Rough figures, taken from calculations and perturbed at random

The Cd_Ga-Mg_Ga associate in wurtzite GaN in P63mc, no. 186 was studied in approximate HSE06, where its pair binding energy (isolated defects minus complex) for Cd_Ga^-1 + Mg_Ga^-1 ⇌ (Cd_Ga–Mg_Ga)^-2 equals -0.44 eV. Within approximate HSE06, the Na_Mg-Na_Mg associate in rock-salt MgO is found to have a pair binding energy (isolated defects minus complex) for EF at midgap of -0.37 eV. The Al_Si-N_O associate in zircon-type O4SiZr was studied in approximate HSE06 (remark: the host may rearrange around N_O(+4)), where its pair binding energy (isolated defects minus complex) for Al_Si^-1 + N_O^+4 ⇌ (Al_Si–N_O)^+3 equals 3.95 eV. Within approximate HSE06, the N_O-Ti_Hf associate in zircon-type HfO4Si is found to have a pair binding energy (isolated defects minus complex) for N_O^-1 + Ti_Hf^0 ⇌ (N_O–Ti_Hf)^-1 of 0.26 eV. Within approximate HSE06, the La_Hf-Lu_Hf associate in monoclinic HfO2 (remark: the host may rearrange around La_Hf–Lu_Hf(0)) is found to have a pair binding energy (isolated defects minus complex) for neutral pair from neutral constituents of 0.77 eV. Within approximate HSE06, Ge on Al's site next to interstitial H in alpha-Al2O3 in R-3c is found to have a pair binding energy (isolated defects minus complex) for Ge_Al^+1 + H_i^-1 ⇌ (Ge_Al–H_i)^0 of 1.36 eV. Within approximate HSE06, the Sn_Si-V_Si associate in α-quartz O2Si in P3221, no. 154 (remark: Sn_Si–v_Si(-4) may not be converged; Sn_Si–v_Si can rearrange into a lower defect; v_Si(-4) may not be converged) is found to have a pair binding energy (isolated defects minus complex) for Sn_Si^0 + V_Si^-4 ⇌ (Sn_Si–V_Si)^-4 of 2.08 eV. Within approximate HSE06, N on Si's site next to interstitial N in diamond cubic Si in Fd-3m is found to have a pair binding energy (isolated defects minus complex) for neutral pair from neutral constituents of 2.83 eV. The V_Ga-H_i associate in zinc-blende GaSb was studied in approximate HSE06, where its pair binding energy (isolated defects minus complex) for V_Ga^-3 + H_i^+1 ⇌ (V_Ga–H_i)^-2 equals 1.43 eV. Within approximate HSE06, B on C's site next to Ga on Si's site in 4H-SiC in P63mc is found to have a pair binding energy (isolated defects minus complex) for B_C^-1 + Ga_Si^-1 ⇌ (B_C–Ga_Si)^-2 of -0.8 eV. Ga on In's site next to Si on In's site in bixbyite In2O3 in Ia-3 was studied in approximate HSE06, where its pair binding energy (isolated defects minus complex) for Ga_In^0 + Si_In^+1 ⇌ (Ga_In–Si_In)^+1 equals 0.29 eV. Sn on In's site next to interstitial O in InGaZnO4 in P2/m (an ordered alloy) was studied in approximate HSE06, where its pair binding energy (isolated defects minus complex) for Sn_In^+1 + O_i^+1 ⇌ (Sn_In–O_i)^+2 equals -0.94 eV.